Surrogate-model predictions

ML-r²SCAN+rVV10 gives a film of SrMg(110) on Nb₃Si₂(100) a work per unit area to separate the interface into two free surfaces of 2.21 J/m².
ML-r²SCAN+rVV10 gives a film of TaSe₃(102̄) on t-ZrO₂(100) (remark: this method failed a lab check: work of separation) a work per unit area to separate the interface into two free surfaces of 0.58 J/m².
ML-r²SCAN+rVV10 predicts that Pm-3m ScPt3(100) on P6/mmm VB2(10-12) has a work per unit area to separate the interface into two free surfaces of 4.65 J/m².
ML-r²SCAN+rVV10 gives a film of TbTe(100) on MnO₂(100) (remark: this method failed a lab check: work of separation) a work per unit area to separate the interface into two free surfaces of 2.56 J/m².
ML-r²SCAN+rVV10 gives Ce(001) on a Si-ended FeSi-structured CoSi(111) substrate (remark: this method has passed no lab check, and failed one on pairs that react) a reversible work per unit area to separate the interface into two free surfaces of 3.78 J/m².
ML-r²SCAN+rVV10 gives Fm-3m ThN(111) on R-3m Ca2AsI(10-14) (remark: this method failed a lab check: work of separation) a work per unit area to separate the interface into two free surfaces of 0.96 J/m².
ML-r²SCAN+rVV10 predicts that P-62m Pd2Si(10-10) on P-3m1 HfS2(0001) (remark: this method failed a lab check: work of separation) has a work per unit area to separate the interface into two free surfaces of 0.83 J/m².
ML-r²SCAN+rVV10 gives P4/mmm TiAlN2(001) [rock salt (100)] on R-3m NaScO2(10-14) (remark: this method failed a lab check: work of separation) a work per unit area to separate the interface into two free surfaces of 1.14 J/m².
ML-r²SCAN+rVV10 gives a film of YGe(001) on LaScO₃(001) (remark: this method failed a lab check: work of separation) a work per unit area to separate the interface into two free surfaces of 1.63 J/m².
ML-r²SCAN+rVV10 predicts that a film of NaYS₂(0001) on Si(100) has a work per unit area to separate the interface into two free surfaces of 0.33 J/m².
ML-r²SCAN+rVV10 gives NiAl(110) on a Si₃N₄(0001) (α-silicon nitride type) substrate (remark: this method failed its lab check) a reversible work per unit area to separate the interface into two free surfaces of 1.82 J/m².
ML-r²SCAN+rVV10 gives a film of CoSi₂(111) on TiSi₂(010) [Cmcm] a work per unit area to separate the interface into two free surfaces of 3.04 J/m².
ML-r²SCAN+rVV10 predicts that a film of Na(110) on LaBi(100) has a work per unit area to separate the interface into two free surfaces of 0.67 J/m².
ML-r²SCAN+rVV10 predicts that a film of Co₂Al₉(101) on V₂O₅(001) (remark: this method failed a lab check: work of separation) has a work per unit area to separate the interface into two free surfaces of 2.84 J/m².
ML-r²SCAN+rVV10 predicts that a film of Ta₂Se(001) on Ca₃SnO(110) (remark: this method failed a lab check: work of separation) has a work per unit area to separate the interface into two free surfaces of 0.75 J/m².
ML-r²SCAN+rVV10 gives a film of Er₂O₂Se(011̄1) on t-ZrO₂(001) a work per unit area to separate the interface into two free surfaces of 1.26 J/m².
ML-r²SCAN+rVV10 gives a film of V₃Si(110) on ZrMo₂(111) a work per unit area to separate the interface into two free surfaces of 5.39 J/m².
ML-r²SCAN+rVV10 predicts that Sb(0001) on RhSi(001) (FeSi structure) (remark: this method has passed no lab check, and failed one on pairs that react) has a reversible work per unit area to separate the interface into two free surfaces of 1.19 J/m².
ML-r²SCAN+rVV10 predicts that Cmc21 Ag5SbS4(110) on I-42d AgAlTe2(101) has a work per unit area to separate the interface into two free surfaces of 0.58 J/m².
ML-r²SCAN+rVV10 predicts that a film of Ba₂ZrO₄(001) on CoCr₂O₄(100) has a work per unit area to separate the interface into two free surfaces of 1.71 J/m².
ML-r²SCAN+rVV10 gives a film of Ti₂GaC(101̄0) on MnIr(112) a work per unit area to separate the interface into two free surfaces of 3.16 J/m².
ML-r²SCAN+rVV10 predicts that Pm-3m Cu3Au(110) on P-421c Pd4S(001) has a work per unit area to separate the interface into two free surfaces of 3.63 J/m².
ML-r²SCAN+rVV10 predicts that a film of Hf(0001) on SrHg(100) has a work per unit area to separate the interface into two free surfaces of 2.44 J/m².
ML-r²SCAN+rVV10 gives Ca(001) on a rock salt-structured SrO(001) substrate (remark: this method failed a lab check: a work of adhesion's change between two substrates) a reversible work per unit area to separate the interface into two free surfaces of 0.6 J/m².
ML-r²SCAN+rVV10 gives a film of monoclinic MoO₂(100) on MgCN₂(011̄2) (remark: this method failed a lab check: work of separation) a work per unit area to separate the interface into two free surfaces of 1.37 J/m².
ML-r²SCAN+rVV10 gives Cmcm HfGe2(010) on P63/mmc CuS(0001) a work per unit area to separate the interface into two free surfaces of 2.3 J/m².
ML-r²SCAN+rVV10 predicts that a film of NiB(010) on NaBr(100) (remark: this method failed a lab check: work of separation) has a work per unit area to separate the interface into two free surfaces of 0.43 J/m².
ML-r²SCAN+rVV10 gives a film of TmAu(111) on Sb(0001) a work per unit area to separate the interface into two free surfaces of 1.77 J/m².
ML-r²SCAN+rVV10 gives a film of monoclinic HfO₂(111̄) on BiF₃(010) a work per unit area to separate the interface into two free surfaces of 1.38 J/m².
ML-r²SCAN+rVV10 predicts that a film of SrMg₂As₂(101̄1) on Ca₂GeO₄(100) has a work per unit area to separate the interface into two free surfaces of 0.89 J/m².
ML-r²SCAN+rVV10 predicts that Ta(110) on a SrO-ended cubic perovskite-structured SrTiO₃(001) substrate (remark: this method failed a lab check: a work of adhesion's change between two substrates) has a reversible work per unit area to separate the interface into two free surfaces of 1.63 J/m².
ML-r²SCAN+rVV10 predicts that a film of HfMo₂(100) on LuS(100) has a work per unit area to separate the interface into two free surfaces of 2.82 J/m².